Surrogate-model predictions

MoC(11-20) [P-6m2] covered by TaN(11-20) [P-6m2]
functional: ML-predicted r2SCAN+rVV10
ideal work of separation: 7.23 J m⁻²

CuScO2(10-10) [P63/mmc] covered by BaPdS2(110) [Cmcm]
functional: ML-predicted r2SCAN+rVV10
ideal work of separation: 0.45 J m⁻²

P4/nmm NdOBr(001) on Pnnm FeSe2(101)
functional: ML-predicted r2SCAN+rVV10
ideal work of separation: 0.48 J m⁻²

ScSi(010) [Cmcm] covered by Ir(111) [Fm-3m]
functional: ML-predicted r2SCAN+rVV10
ideal work of separation: 4.03 J m⁻²

NaF(100) [Fm-3m] covered by Po(100) [Pm-3m]
functional: ML-predicted r2SCAN+rVV10
remark: this method failed a lab check: work of separation
ideal work of separation: 0.22 J m⁻²

P4/mmm CuAu(110) on P-31m Ta2N(0001)
functional: ML-predicted r2SCAN+rVV10
ideal work of separation: 4.45 J m⁻²

Mo2B(211) [I4/mcm] covered by LaRh(111) [Cmcm]
functional: ML-predicted r2SCAN+rVV10
ideal work of separation: 3 J m⁻²

Cd(0001) coating on orthorhombic perovskite-type SrSnO3(001)
functional: ML-predicted r2SCAN+rVV10
remark: this method failed a lab check: a work of adhesion's change between two substrates
ideal work of separation: 0.91 J m⁻²

SrMg2Bi2(0001) [P-3m1] covered by GeTe(110) [Fm-3m]
functional: ML-predicted r2SCAN+rVV10
ideal work of separation: 0.59 J m⁻²

Cmc21 HfGeTe4(010) on P-3m1 SrZn2P2(0001)
functional: ML-predicted r2SCAN+rVV10
ideal work of separation: 0.28 J m⁻²

I41/a CaZnF4(001) on I4/mmm Ca2ZnN2(001)
functional: ML-predicted r2SCAN+rVV10
ideal work of separation: 0.9 J m⁻²

In(001) [I4/mmm] covered by NbAs(103) [I41md]
functional: ML-predicted r2SCAN+rVV10
ideal work of separation: 1.36 J m⁻²

P-6m2 LiPd(10-10) on I4/mmm Pa(101)
functional: ML-predicted r2SCAN+rVV10
ideal work of separation: 4.27 J m⁻²

PbF2(111) [Fm-3m] covered by BiPO4(0001) [P3121]
functional: ML-predicted r2SCAN+rVV10
ideal work of separation: 0.77 J m⁻²

Ti3InN(110) [Pm-3m] covered by Ir3Ge7(100) [Im-3m]
functional: ML-predicted r2SCAN+rVV10
ideal work of separation: 4.17 J m⁻²

CaI2(0001) [P-3m1] covered by NdSF(001) [P4/nmm]
functional: ML-predicted r2SCAN+rVV10
ideal work of separation: 0.19 J m⁻²

Pm-3m LaPd3(111) on P-3m1 Sc2C(10-10)
functional: ML-predicted r2SCAN+rVV10
ideal work of separation: 2.37 J m⁻²

Rh(100) [Fm-3m] covered by Li(110) [Im-3m]
functional: ML-predicted r2SCAN+rVV10
ideal work of separation: 3.35 J m⁻²

Fm-3m LaS(100) on Pm-3m MgPd(100)
functional: ML-predicted r2SCAN+rVV10
ideal work of separation: 2.1 J m⁻²

ZrTe(11-20) [P-6m2] covered by Co2B(101) [I4/mcm]
functional: ML-predicted r2SCAN+rVV10
ideal work of separation: 2.69 J m⁻²

Li2Te(110) [Fm-3m] covered by MgF2(110) [P42/mnm]
functional: ML-predicted r2SCAN+rVV10
ideal work of separation: 0.84 J m⁻²

ZnS(111)A [F-43m] covered by NiTe2(0001) [P-3m1]
functional: ML-predicted r2SCAN+rVV10
remark: this method failed a lab check: work of separation
ideal work of separation: 0.42 J m⁻²

YB12(100) [Fm-3m] covered by Ru5Si3(010) [Pbam]
functional: ML-predicted r2SCAN+rVV10
ideal work of separation: 4.53 J m⁻²

TmIn3(110) [Pm-3m] covered by IrO2(100) [P42/mnm]
functional: ML-predicted r2SCAN+rVV10
ideal work of separation: 3.93 J m⁻²

Sm2O2S(01-11) [P-3m1] covered by Pd(100) [Fm-3m]
functional: ML-predicted r2SCAN+rVV10
remark: this method failed a lab check: work of separation
ideal work of separation: 1.62 J m⁻²

KLaS2(0001) [R-3m] covered by Co(111) [Fm-3m]
functional: ML-predicted r2SCAN+rVV10
remark: this method failed a lab check: work of separation
ideal work of separation: 0.4 J m⁻²

Ga2Se3(010) [Cc] covered by Pd(100) [Fm-3m]
functional: ML-predicted r2SCAN+rVV10
remark: this method failed a lab check: work of separation
ideal work of separation: 1.93 J m⁻²

Fm-3m Ag(111) on P-62m Pd2Ge(10-10)
functional: ML-predicted r2SCAN+rVV10
ideal work of separation: 2.32 J m⁻²

Pnma Co2Si(101) on F-43m Li2AgSb(110)
functional: ML-predicted r2SCAN+rVV10
remark: this method failed a lab check: work of separation
ideal work of separation: 2.09 J m⁻²

CeO2(110) [Fm-3m] covered by CaSnO3(010) [Pnma]
functional: ML-predicted r2SCAN+rVV10
ideal work of separation: 1.58 J m⁻²

Pm-3m YbIn(100) on Fm-3m ZrN(100)
functional: ML-predicted r2SCAN+rVV10
ideal work of separation: 1.71 J m⁻²

Au(001) coating on B-type pentoxide-type Ta2O5(110)
functional: ML-predicted r2SCAN+rVV10
remark: this method failed a lab check: a work of adhesion's change between two substrates
ideal work of separation: 0.78 J m⁻²